Machine-learning estimates, not calculations

Crystal, Functional, Remark, Result
Pm-3m Pd3Sn(111) on R3m MoS2(0001), surrogate r2SCAN+rVV10, this method failed a lab check: work of separation, work of interfacial separation 0.82 J/m²
Fm-3m YH2(111) on Fm-3m PbSe(100), surrogate r2SCAN+rVV10, this method failed a lab check: work of separation, work of interfacial separation 1.14 J/m²
cubic HoTl (110) on a rhombohedral LaAlO3 (10-14) substrate, surrogate r2SCAN+rVV10, this method failed a lab check: work of separation, work of interfacial separation 2.08 J/m²
rhombohedral PdCoO2 (0001) on an orthorhombic AlGaN2 (100) [wurtzite (11-20)] substrate, surrogate r2SCAN+rVV10, this method failed a lab check: work of separation, work of interfacial separation 3.49 J/m²
cubic Laves phase ScNi2 (111) on a hexagonal Mg (10-10) substrate, surrogate r2SCAN+rVV10, -, work of interfacial separation 2.73 J/m²
tetragonal InGaAs2 (100) [zincblende (110)] on a hexagonal InGaO3 (0001) substrate, surrogate r2SCAN+rVV10, -, work of interfacial separation 1.33 J/m²
P4/mbm V3B2(100) on Pm-3m YbIn(100), surrogate r2SCAN+rVV10, -, work of interfacial separation 3.27 J/m²
orthorhombic YGe3 (010) on a tetragonal SrWO4 (101) substrate, surrogate r2SCAN+rVV10, this method failed a lab check: work of separation, work of interfacial separation 0.95 J/m²
hexagonal Ta2GaC (0001) on a cubic Fe4N (100) substrate, surrogate r2SCAN+rVV10, -, work of interfacial separation 5.35 J/m²
β′-NbRu (101) on an α-SnWO4 (010) substrate, surrogate r2SCAN+rVV10, this method failed a lab check: work of separation, work of interfacial separation 1.82 J/m²
rock-salt HgPo (100) on a bcc Mo (110) substrate, surrogate r2SCAN+rVV10, -, work of interfacial separation 2.75 J/m²
Mo(110) on V-ended V2AlC(0001) (211 MAX structure), surrogate r2SCAN+rVV10, "this method has passed no lab check, and failed one on pairs that react", work of separation (WoS) 5.88 J/m²
tetragonal YSi2 (001) on a cubic RbAu (100) substrate, surrogate r2SCAN+rVV10, this method failed a lab check: work of separation, work of interfacial separation 1.51 J/m²
Ca(001) on MoC(10−11) (tungsten carbide structure), surrogate r2SCAN+rVV10, "this method has passed no lab check, and failed one on pairs that react", work of separation (WoS) 2.4 J/m²
P6/mmm YbSi2(11-20) on I4/mcm Ni2B(110), surrogate r2SCAN+rVV10, -, work of interfacial separation 4.05 J/m²
CrB-type TaB (010) on a wurtz-stannite AgCd2GaS4 (010) substrate, surrogate r2SCAN+rVV10, this method failed a lab check: work of separation, work of interfacial separation 2.49 J/m²
cubic CoSi (110) on a hexagonal K3Bi (0001) substrate, surrogate r2SCAN+rVV10, this method failed a lab check: work of separation, work of interfacial separation 0.91 J/m²
Cmcm TaB(111) on P-31m CdAs2O6(10-12), surrogate r2SCAN+rVV10, this method failed a lab check: work of separation, work of interfacial separation 2.68 J/m²
cubic Fe3O4 (110) on a spinel Mg2GeO4 (110) substrate, surrogate r2SCAN+rVV10, this method failed a lab check: work of separation, work of interfacial separation 2.77 J/m²
face-centered cubic Ag (100) on a bcc Nb (110) substrate, surrogate r2SCAN+rVV10, -, work of interfacial separation 2.82 J/m²
loellingite FeAs2 (101) on a defect chalcopyrite ZnIn2Se4 (100) substrate, surrogate r2SCAN+rVV10, -, work of interfacial separation 0.77 J/m²
cubic Ca (110) on a tetragonal Ta2B (001) substrate, surrogate r2SCAN+rVV10, -, work of interfacial separation 2.18 J/m²
cubic Li2Se (111) on a chalcopyrite AgAlTe2 (110) substrate, surrogate r2SCAN+rVV10, -, work of interfacial separation 0.24 J/m²
tetragonal FeNi (101) on a tetragonal Bi2O2Se (101) substrate, surrogate r2SCAN+rVV10, this method failed a lab check: work of separation, work of interfacial separation 1.47 J/m²
cubic TiRu (100) on a hexagonal Pd2Ge (10-10) substrate, surrogate r2SCAN+rVV10, -, work of interfacial separation 4.24 J/m²
Im-3m Cs(110) on Im-3m Ta(100), surrogate r2SCAN+rVV10, -, work of interfacial separation 0.67 J/m²
cubic Mo3Si (111) on a tetragonal ScVO4 (100) substrate, surrogate r2SCAN+rVV10, this method failed a lab check: work of separation, work of interfacial separation 1.76 J/m²
C49 ZrSi2 (001) on a PbFCl-type LaSF (001) substrate, surrogate r2SCAN+rVV10, this method failed a lab check: work of separation, work of interfacial separation 0.95 J/m²
orthorhombic YGe3 (001) on a L10 NbIr (100) substrate, surrogate r2SCAN+rVV10, -, work of interfacial separation 3.67 J/m²
Cmce Ga(100) on P6/mmm La10Si8O3(10-10), surrogate r2SCAN+rVV10, -, work of interfacial separation 1.95 J/m²
hexagonal Zn (0001) on a fcc Ac (100) substrate, surrogate r2SCAN+rVV10, -, work of interfacial separation 1.9 J/m²
fcc Cu (110) on an anti-ThCr2Si2-type Gd2BiO2 (001) substrate, surrogate r2SCAN+rVV10, -, work of interfacial separation 2.35 J/m²